Within ML-HSE06 + spin-orbit coupling, Ag<sub>2</sub>K<sub>2</sub>S<sub>4</sub>U (C2/m) is found to have a hole mass of 2.01 m_e.